## Cs(YF6)F in Pnma, (011) surface
ML-DFT (r2SCAN) results
estimated gap at face: 1.34 eV